ZnSe0.0625S0.9375/ZnSe0.25S0.75 heterojunction on ZnS0.5Se0.5(001)
functional: ML-HSE06 + SOC
predicted second layer's gap: 2.94 eV

hexagonal intermetallic BaZn2 [P6/mmm], (11-22) facet
functional: ML-r²SCAN
tensile surface stress averaged over directions: 0.26 N/m

rhombohedral NdSeO3Cl [R3]
functional: ML-r2SCAN + SOC
conduction spin splitting coefficient α: 0.1364 eV Å

VRh/4H-SiC(000-1) contact
functional: ML-r2SCAN with HSE06 band edges
remark: this method failed a lab check
hole barrier: 1.92 eV

PtCo2Zr [I-4m2]
functional: ML-r²SCAN
reflectance (550 nm): 55.2 %

trigonal SnAlAsO6 [P-31c]
functional: ML-r2SCAN shifted to the HSE06 gap
refractive index at 589 nm (along c): 1.94

ScAuS2 [Pnma]
functional: ML-r2SCAN + SOC
conduction spin splitting coefficient α: 0.0000 eV Å

orthorhombic yttrium zirconium arsenide YZrAs2 [Cmcm]
functional: ML-r²SCAN
daylight through a 10 nm film: 37.1 %

monoclinic thallium cerium potassium sulfide Tl2CeK2S4 [C2/m]
functional: ML-r2SCAN+rVV10
predicted least direct gap: 1.06 eV

monoclinic HgGeSe2 [Pm]
functional: ML-r2SCAN+rVV10 and r2SCAN
largest shear d: 41 pC/N

rhombohedral MgAs2S4 [R-3m]
functional: ML-r2SCAN + SOC
conduction spin splitting coefficient α: 0.0000 eV Å

monoclinic AgCo3K4O16 [Pm]
functional: ML-r2SCAN+U shifted to the HSE06 gap
predicted onset above band gap: 0.069 eV